Machine-learning estimates, not calculations

Sr(111) coating on LiF(001) (rock salt structure)
functional: ML-r2SCAN+rVV10
remark: this method failed a lab check: a work of adhesion's change between two substrates
work of separation: 0.24 J/m²

RaF<sub>2</sub>(111)/PbTi<sub>3</sub>O<sub>7</sub>(001) junction
functional: ML-r2SCAN+rVV10
work of separation: 1.72 J/m²

Y<sub>2</sub>C<sub>3</sub>(110)/Nb(100) junction
functional: ML-r2SCAN+rVV10
work of separation: 3.66 J/m²

Ba(110) coating on Ta-terminated TaN(10−12) (tungsten carbide structure)
functional: ML-r2SCAN+rVV10
remark: this method has passed no lab check, and failed one on pairs that react
work of separation: 1.9 J/m²

V<sub>3</sub>Si(110)/Ag(110) junction
functional: ML-r2SCAN+rVV10
work of separation: 3.02 J/m²

CuAu<sub>3</sub>(111)/Ta<sub>2</sub>GaC(0001) junction
functional: ML-r2SCAN+rVV10
work of separation: 3.99 J/m²

bcc W(100)/CuBS<sub>2</sub>(103) junction
functional: ML-r2SCAN+rVV10
remark: this method failed a lab check: work of separation
work of separation: 2.87 J/m²

Im-3m Na(110) on P4/nmm AgLaOS(102)
functional: ML-r2SCAN+rVV10
remark: this method failed a lab check: work of separation
work of separation: 0.66 J/m²